Q: What does ML-r2SCAN+rVV10 give for Be4 N4 Si1 in Cm (remark: without LO-TO splitting)?
A: The ω_max(Γ) is 979 cm^-1.

Task: estimate the ML-r2SCAN+rVV10 result for Be1 Ga1 P3 Si1 in Cc (remark: without LO-TO splitting).
Answer: ω_max(Γ) 584 cm^-1

Task: estimate the ML-DFT (r2SCAN) result for Ba1 P2 Pd5 in I4̄2m (remark: without LO-TO splitting).
Answer: ω_max(Γ) 348 cm^-1

Q: What does ML-r2SCAN+rVV10 give for CoSb3Ir in P-1 (remark: without LO-TO splitting)?
A: The ω_max(Γ) is 252 cm^-1.

Q: What does ML-DFT (r2SCAN) give for Hf1 Mn5 in Immm (remark: without LO-TO splitting)?
A: The ω_max(Γ) is 302 cm^-1.

Q: What does ML-DFT (r2SCAN) give for BaZnSi in P63/mmc (remark: without LO-TO splitting)?
A: The ω_max(Γ) is 255 cm^-1.

Q: What does ML-DFT (r2SCAN) give for Co1 O6 Sb1 Sr2 in P2₁/c (remark: without LO-TO splitting)?
A: The ω_max(Γ) is 747 cm^-1.

Q: What does ML-r2SCAN+rVV10 give for MgZnSe2 in Pnma (remark: without LO-TO splitting)?
A: The ω_max(Γ) is 335 cm^-1.

Q: What does ML-DFT (r2SCAN) give for Br7 Mg15 O33 P7 Si2 in Pna2₁ (remark: without LO-TO splitting)?
A: The ω_max(Γ) is 1197 cm^-1.

Task: estimate the ML-hybrid DFT (HSE06) result for Gd2 Mg1 S6 Zr1 in R3 (remark: without LO-TO splitting).
Answer: ω_max(Γ) 354 cm^-1

Task: estimate the ML-r2SCANh result for Hg1 Mg3 O12 Ti4 in P4₂2₁2 (remark: without LO-TO splitting).
Answer: ω_max(Γ) 796 cm^-1

Task: estimate the ML-r2SCAN+rVV10 result for tellurium(VI) oxide in P2₁/m (remark: without LO-TO splitting).
Answer: ω_max(Γ) 852 cm^-1

Q: What does ML-r2SCAN+U give for Nb3V(PO4)6 in P1 (remark: without LO-TO splitting)?
A: The ω_max(Γ) is 1279 cm^-1.

Q: What does ML-r2SCAN+rVV10 give for Ag2 O1 S3 Se2 Sr2 Y2 in P1̄ (remark: without LO-TO splitting)?
A: The ω_max(Γ) is 430 cm^-1.

Q: What does ML-r2SCAN+rVV10 give for Ca5 Cl1 Sb3 in I4/mcm (remark: without LO-TO splitting)?
A: The ω_max(Γ) is 281 cm^-1.

Task: estimate the ML-r2SCAN+U result for Mg4Cr2O9 in C2/c (remark: without LO-TO splitting).
Answer: ω_max(Γ) 852 cm^-1